Approximate values from a learned model (not first-principles results)

Compound; Symmetry; System; Functional; Remark; Result
ordered Cd0.25Zn0.75Se; P-43m, #215; aluminum atom occupying a zinc lattice site; ML-hybrid DFT (HSE06); further charges may be stable; (+/0) thermodynamic transition level above the valence band edge 2.11 eV
(102)-oriented AsPt2W surface; P4/mmm, #123; -; an ML model of the study of adsorption in HSE06 (starting from r2SCAN's structures); -; energy of adsorption of CO from the Heyd–Scuseria–Ernzerhof (HSE06) functional -1.67 eV
BaHgSi; P63mc, #186; -; ML-hybrid DFT (HSE06); -; predicted energy gap 0.00 eV
Te; R-3, #148; carbon substitutional; ML-hybrid DFT (HSE06); further charges may be stable; (0/−) thermodynamic transition level above the valence band edge 0.35 eV
La3RhAuO; P21/m; -; ML-DFT (r2SCAN); -; ΔE_f -1.54 eV per atom
Be2GeP4Sn; I-42m, #121; -; ML-DFT (r2SCAN); -; m_h 0.37 m_0
Mo4Na4O16Th; C2/c, #15; hydrogen interstitial; ML-hybrid DFT (HSE06); further charges may be stable; (+/0) thermodynamic transition level above the valence band edge 3.77 eV
Fm-3m Al(111)/I-42m Cu2ZnGeS4(110) junction; -; -; ML-r2SCAN+rVV10; this method failed a lab check; work of separation W_sep 1.03 J m⁻²
GaIn26P27; F-43m, #216; -; ML-r2SCAN+rVV10; -; bulk modulus B_0 71 GPa
(01-12)-oriented N2SiSr surface; R-3m, #166; -; ML-r2SCAN+rVV10; -; ionization potential 2.59 eV
Nb2O14P2SnTi; P1, #1; -; ML-r2SCANh; -; predicted energy gap 3.92 eV
LaN2Nb; P63/mmc, #194; -; ML-DFT (r2SCAN); -; shear modulus 127 GPa